Surrogate-model predictions for materials that may not exist (not calculations)

With ML-hybrid DFT (HSE06), we obtain for AgCo(BF4)F2 (space group P1) a birefringence of 0.034. Calculations on Ca3Cu8Zn (space group R3m) with ML-DFT (r2SCAN) yield a spin polarisation at Fermi level of 0 %.